Estimates from a network trained on simulations for possibly hypothetical materials

Task: estimate the ML-r2SCAN result for InGeF5 [Immm].
Answer: average electron effective mass 0.70 mₑ

Q: What does an ML model of the study of adsorption in HSE06+D4 (starting from r2SCAN+rVV10's structures) give for the (110) surface plane of indium tin selenide (In2SnSe) [I-42d]?
A: The HSE06+D4 adsorption energy of oxygen is 0.75 eV.

Q: What does ML-r2SCAN give for Au4 B7 Ru1 Y4 [I4/mmm]?
A: The E_form is -0.61 eV per atom.

Q: What does ML-r2SCAN give for crystalline NbYC2 in contact with a-ZrO2 (remark: a learned potential made the glass; this method failed a lab check)?
A: The metal gate effective work function is 3.79 eV.

Q: What does ML-r2SCAN give for amorphous As70Al30 oxynitride with 22% N (remark: a learned potential made the glass)?
A: The form. energy is -1.87 eV per atom.

Task: estimate the ML-r2SCAN+rVV10, quasi-harmonic to first order result for intermetallic Zr5Ga3 [P63/mcm].
Answer: average linear CTE at 300 K (r2SCAN) 8.0 ppm/°C

Q: What does ML-HSE06, on the structure from r2SCANh give for mercury nickel oxide (HgNiO2) [R-3m]?
A: The high-frequency dielectric constant (HSE06) is 6.14.

Task: estimate the ML model of the study of a defect (r2SCAN, against HSE06's band edges) result for a Li-for-Pb substitution (LiPb) in lead zirconate titanate 50/50 [I4mm] (remark: further charges may be stable).
Answer: defect formation energy at mid-gap under the most favorable growth conditions 0.39 eV

Q: What does ML-r2SCAN+U give for Y3Mn6FeO13 [P1]?
A: The m_h* is 5.7 mₑ.

Q: What does ML-r2SCAN+rVV10 with HSE06 band edges give for a tetragonal lanthanum oxyfluoride (001)/orthorhombic Y3TaO7 (110) heterostructure?
A: The barrier height for holes going from LaOF to Y3TaO7 is 0.15 eV.

Task: estimate the ML-r2SCAN result for the β-Ga2O3 (001)/HfIr3 interface.
Answer: interface energy 0.98 J/m2

Q: What does ML-r2SCAN+rVV10 with HSE06 band edges give for single-layer WSSe (Se side down) on a nickel disilicide (111) electrode (remark: this method failed a lab check)?
A: The E_c − E_F at the interface is 1.13 eV.

Q: What does ML-r2SCAN+rVV10 give for amorphous Ge–B–Se (30 at.% Ge, 51 at.% B and 19 at.% Se) (remark: a learned potential made the glass)?
A: The energy of formation from the elements is 0.07 eV per atom.

Q: What does ML-r2SCAN+rVV10 give for amorphous Ge–Sb–S (18 at.% Ge, 31 at.% Sb and 51 at.% S) (remark: a learned potential made the glass)?
A: The density (d) is 4.05 g/cm3.

Q: What does ML-HSE06 with spin–orbit coupling give for the indium phosphide/aluminum arsenide interface on a (001) GaSb substrate (remark: this method failed a lab check)?
A: The barrier height for holes going from InP to AlAs is -0.07 eV.

Task: estimate the ML-r2SCAN result for intermetallic RuRhAu6 [P4/mmm].
Answer: plasma frequency ω_p 4.10 eV